Approximate values: calculated results with some random noise added.

Note on S for Si in plane 1 (site 1, with 4 Si as neighbours) at a contact of amorphous Ti0.33Si0.67 on Si, sample 4: shift of the electron barrier with approximate r2SCAN (VASP, relaxed) is -0.33 eV.
Result for a vertical WSi2N4/GaSe heterostructure of monolayers, approximate r2SCAN+rVV10 with HSE06 band edges level, electron barrier from the lower sheet into the upper: about 0.03 eV.
The value we adopt for the approximate r2SCAN+rVV10 with HSE06 band edges electron barrier from the lower sheet into the upper of a vertical BiOCl/ZrSeS heterostructure of monolayers is 0.62 eV.
The approximate r2SCAN (VASP, on a learned potential's structure, coarse mesh) data give the segregation energy per defect for a Σ13(320) grain boundary in Mo with B in hole 1 as -2.98 eV.
[approximate r2SCAN meta-GGA] The transition level above valence band (+2/+1) for the (F_N + Mn_Ga) complex in wurtzite GaN (P63mc) is 0.7 eV.
With the approximate HSE06 hybrid DFT functional, the metastable transition level above valence band (-1/-2) for the (Si_B + Si_B) complex in hexagonal BN (remark: Si_B–Si_B(-2) has rearranged away from the named sites) works out to 4.05 eV.
Question: For F on O's site next to Nb on Zr's site in monoclinic ZrO2 (P21/c), what is the binding energy (positive if they attract) (F_O(+1) + Nb_Zr(-1) → F_O–Nb_Zr(0)) in approximate PBE0? Answer: 0.65 eV.
Entry for Mo on In's site next to Zn on In's site in bixbyite In2O3 (Ia-3): approximate PBE0 transition level above valence band (+2/+1) = 2.17 eV.
Q: What is the approximate HSE06 with spin–orbit coupling electron barrier from the first layer into the second for AlAs/AlAs0.8125P0.1875 on GaAs(001)? A: about -0.20 eV.
The short answer is that the approximate r2SCAN+rVV10 work of separation for Fm-3m TaC(100)/Pm-3m TmAu(100) is 2.75 J/m².
If approximate r2SCAN+rVV10 with HSE06 band edges is used for a vertical BN/PtSeTe heterostructure of monolayers, the resulting electron barrier from the lower sheet into the upper is 2.70 eV.
